A fitted model's guesses for real and hypothetical materials.

Formula; Space group; System; Method; Result
TiSi2; P6422; (22-43) surface; an ML model of the study of adsorption in HSE06+D4 (starting from r²SCAN's structures); HSE06-D4 adsorption energy of OH -1.6 eV
Rh-Hf-Ru compound Rh₂HfRu; I4/mmm, No. 139; (210) facet; an ML model of the study of adsorption in HSE06 (starting from r²SCAN's structures); sulfur adsorption energy calculated with the HSE06 hybrid functional -2.8 eV